Estimated by a model fitted to DFT

| crystal | system | method | migration energy [eV] |
|---|---|---|---|
| cubic BN | interstitial Nb [+2] | surrogate r2SCAN | 2.08 |